Machine-learning estimates, not calculations

| Compound | Method | Work of separation W_sep [J m⁻²] |
|---|---|---|
| TaAs₂(201̄) on a TaSe₃(001) substrate | surrogate r2SCAN+rVV10 | 0.61 |
| HgCdTe₂(112) [zincblende (110)] on a Cu₂CdSnTe₄(001) substrate | surrogate r2SCAN+rVV10 | 0.3 |